Properties predicted by machine learning for real and hypothetical materials:

crystal; symmetry; theory; absorptive part of the interband relative permittivity at 5 eV
TaZr₂CoCu₂Al₃; Amm2, No. 38; ML-r²SCAN; 9.8
SrCo₂; I4/mcm, No. 140; ML-r²SCAN; 3.69
ScFeCoSi₂; I4̄m2, No. 119; ML-r²SCAN; 8.8
ScMgGa₄; Immm, No. 71; ML-r²SCAN; 6.56
SrAg2; C2/m; ML-r²SCAN; 3.11
Sc₆Rh₅Cu; Cm, No. 8; ML-r²SCAN; 13.2
Sr₃OMg₄; P4/mmm, No. 123; ML-r²SCAN; 1.95
Pt₂IrSe₆; C2/m, No. 12; ML-r2SCAN+rVV10; 7.06
LaMgAu2Cu2; P-3m1; ML-r²SCAN; 5.85
TaCoNiCu; F-43m; ML-r²SCAN; 10.7
Ba3Sr2Ca4Ag2As2; Pmmm; ML-r²SCAN; 3.76
CuCo₂Se₄; Fd3̄m, No. 227; ML-r²SCAN; 5.02